Neural-network predictions for materials that may not exist (not first-principles results):

ML-HSEsol run on Cu8 Ge4 Mg4 N1 Se15 (Cm) finished: predicted energy gap = 0.1 eV
ML-r2SCAN+rVV10 run on Fm-3m TiN(100) on I4/m Ba2CaWO6(110) (remark: this method failed a lab check) finished: work of separation = 1.6 J/m²
ML-RPBE run on NiCu2Zn (P4/mmm), (111) surface finished: DFT (RPBE) adsorption energy for N* = 1.0 eV
ML-r2SCAN+rVV10 run on Tl(0001) on TaSi2(11−21) (C40 structure) (remark: this method failed a lab check) finished: work of separation = 1.4 J/m²